bilayer Zr2AsSe2 by ML-r2SCAN+rVV10 (remark: this method failed a lab check) => reversible work of separation per unit interface area 0.34 J/m²
PtTeO3 in bilayer form by ML-r2SCAN+rVV10 (remark: this method failed a lab check) => reversible work of separation per unit interface area 0.55 J/m²
Hf2AsS2 in bilayer form by ML-r2SCAN+rVV10 (remark: this method failed a lab check) => reversible work of separation per unit interface area 0.33 J/m²
MgTl2Se4 in bilayer form by ML-r2SCAN+rVV10 (remark: this method failed a lab check) => reversible work of separation per unit interface area 0.28 J/m²
AgSe2Cl in bilayer form by ML-r2SCAN+rVV10 (remark: this method failed a lab check) => reversible work of separation per unit interface area 0.30 J/m²
VOBr2 in bilayer form by ML-r2SCAN+rVV10 (remark: this method failed a lab check) => reversible work of separation per unit interface area 0.24 J/m²
GaSiS in bilayer form by ML-r2SCAN+rVV10 (remark: this method failed a lab check) => reversible work of separation per unit interface area 0.25 J/m²
CrBr2 in bilayer form by ML-r2SCAN+rVV10 (remark: this method failed a lab check) => reversible work of separation per unit interface area 0.21 J/m²
CoS in bilayer form by ML-r2SCAN+rVV10 (remark: this method failed a lab check) => reversible work of separation per unit interface area 0.41 J/m²
CuS2Cl in bilayer form by ML-r2SCAN+rVV10 (remark: this method failed a lab check) => reversible work of separation per unit interface area 0.27 J/m²
Ti5As2Te4 in bilayer form by ML-r2SCAN+rVV10 (remark: this method failed a lab check) => reversible work of separation per unit interface area 0.38 J/m²
bilayer CaTe by ML-r2SCAN+rVV10 (remark: this method failed a lab check) => reversible work of separation per unit interface area 0.28 J/m²
MgMoTeO6 in bilayer form by ML-r2SCAN+rVV10 (remark: this method failed a lab check) => reversible work of separation per unit interface area 0.51 J/m²
BaSnF4 in bilayer form by ML-r2SCAN+rVV10 (remark: this method failed a lab check) => reversible work of separation per unit interface area 0.32 J/m²
GeAsSe in bilayer form by ML-r2SCAN+rVV10 (remark: this method failed a lab check) => reversible work of separation per unit interface area 0.27 J/m²
CrAgP2S6 in bilayer form by ML-r2SCAN+rVV10 (remark: this method failed a lab check) => reversible work of separation per unit interface area 0.25 J/m²
bilayer CrI3 by ML-r2SCAN+rVV10 (remark: this method failed a lab check) => reversible work of separation per unit interface area 0.21 J/m²
WCu2S4 in bilayer form by ML-r2SCAN+rVV10 (remark: this method failed a lab check) => reversible work of separation per unit interface area 0.28 J/m²
CuNb2S4 in bilayer form by ML-r2SCAN+rVV10 (remark: this method failed a lab check) => reversible work of separation per unit interface area 0.41 J/m²
Sn2PTe2 in bilayer form by ML-r2SCAN+rVV10 (remark: this method failed a lab check) => reversible work of separation per unit interface area 0.34 J/m²
VAgP2S6 in bilayer form by ML-r2SCAN+rVV10 (remark: this method failed a lab check) => reversible work of separation per unit interface area 0.25 J/m²
ZnAsSe3 in bilayer form by ML-r2SCAN+rVV10 (remark: this method failed a lab check) => reversible work of separation per unit interface area 0.27 J/m²
MgIn2Se4 in bilayer form by ML-r2SCAN+rVV10 (remark: this method failed a lab check) => reversible work of separation per unit interface area 0.26 J/m²
GeBi2Se4 in bilayer form by ML-r2SCAN+rVV10 (remark: this method failed a lab check) => reversible work of separation per unit interface area 0.30 J/m²